Neural-network predictions for possibly hypothetical materials (not calculations)

When Ti2AgC (P21/m) is calculated with ML-r2SCAN, the enthalpy of formation is -0.52 eV per atom.
We ran ML-r2SCAN on CsPb₂BO₃F₂ (R32, rhombohedral) (at a temperature of 300 K) and found that its isotopically pure lattice thermal conductivity is 0.73 W/mK.
When Pb₃SeI₃F (P2₁/m, monoclinic) is calculated with ML-r2SCAN and r2SCAN+rVV10, the static εr is 30.6.
When a P-on-Be antisite in Zn₂BeP₂ (I4₁/amd, tetragonal) is calculated with ML-DD-RSH-CAM (remark: further charges may be stable), the (+1/0) defect level above the top of the valence band is 0.87 eV.
When Au₅Pb₄Ag₃Sc₅Na₃ (P3m1, trigonal) is calculated with ML-r2SCAN, the enthalpy of formation is -0.52 eV per atom.
We ran ML-HSE06+D3 on Sn₄Bi₂Mg (R3m, rhombohedral) and found that its predicted band gap is 0.00 eV.
When Rh₅Ni₃ (Cmmm, orthorhombic) is calculated with ML-PBEsol, the enthalpy of formation is 0.05 eV per atom.
When the Ga₀.₃₁₂₅In₀.₆₈₇₅As/Al₀.₃₇₅In₀.₆₂₅As interface grown on InAs(001) is calculated with ML-HSE06 + SOC (remark: this method failed a lab check), the hole barrier from In₀.₆₈₇₅Ga₀.₃₁₂₅As into In₀.₆₂₅Al₀.₃₇₅As is 0.17 eV.
When Hg₇Mg₇Te₃SeS₁₀ (P31m, trigonal) is calculated with ML-r2SCAN+rVV10 (remark: without LO-TO splitting), the highest Γ-point phonon frequency is 355 cm^-1.
When AuCo/SiO₂ is calculated with ML-r2SCAN (remark: a learned potential made the glass), the unrelaxed work of adhesion is 0.07 J/m2.
We ran an ML model of a dielectric-dependent hybrid + SOC on the β-Al₁.₂₅In₀.₅Ga₀.₂₅O₃/β-Al₁.₅In₀.₂₅Ga₀.₂₅O₃ interface grown on β-Al₀.₅In₀.₅GaO₃(010) (remark: this method failed a lab check) and found that its hole barrier from β-Al₁.₂₅In₀.₅Ga₀.₂₅O₃ into β-Al₁.₅In₀.₂₅Ga₀.₂₅O₃ is 0.03 eV.
We ran ML-r2SCAN+rVV10 on monolayer PdS₂ supported on IrTe₂ and found that its rigid work of separation is 0.31 J/m2.
We ran ML-r2SCAN+U on GaMnTiBO₈ (P-1, triclinic) and found that its me* is 5.1 m₀.
When Ru migration by the interstitial mechanism in Li3Ni2RuO6 (C2) (charge: 2, path: the easiest) is calculated with ML-HSE06 on a learned potential's paths, the migration energy is 0.96 eV.
We ran ML-r2SCAN on ScSbSe₃ (R3m, rhombohedral) and found that its orientation-averaged linear expansion coefficient α(300 K) is 13.5 ppm/°C.
We ran ML-r2SCAN with HSE06 band edges on LaOs₂ in contact with c-BN (110) (remark: this method failed a lab check) and found that its Schottky barrier Φn is 2.08 eV.
We ran ML-HSE06 on a S-on-B antisite in AgBS₂ (R3c, rhombohedral) (remark: further charges may be stable) and found that its (+1/0) defect level above the top of the valence band is 0.56 eV.
When Sn₁₆In₂₁V₃Mg₇ (C2/m, monoclinic) is calculated with ML-r2SCAN, the B0 is 48.0 GPa.
We ran ML-r2SCAN on La₄Sb₂As₃Ru₂Rh₃ (R3m, rhombohedral) and found that its predicted band gap is 0.00 eV.
We ran ML-r2SCAN on Ca3(PO4)2 (P21/c) and found that its me* is 0.55 m₀.
We ran ML-r2SCAN+rVV10 on the (110) surface of Nd₂SrSe₄ (I-42d, tetragonal) and found that its surface energy γ is 0.85 J/m2.
We ran ML-r2SCAN+rVV10 with HSE06 band edges on monolayer MoS₂ supported on As (0001) (remark: this method failed a lab check) and found that its Schottky barrier Φn is 0.28 eV.
When the (01-13) surface of Mo5Ga4 (P-3m1) is calculated with an ML model of the study of adsorption in HSE06 (starting from r2SCAN's structures), the E_ads of COOH (HSE06) is -1.47 eV.
We ran ML-r2SCAN+rVV10 with HSE06 band edges on a S-site vacancy in CuN₄S₄Cl₂ (Pnma, orthorhombic) (defect formation energy minimized over growth conditions) (remark: further charges may be stable) and found that its defect formation energy E^f for a mid-gap Fermi level is 1.24 eV.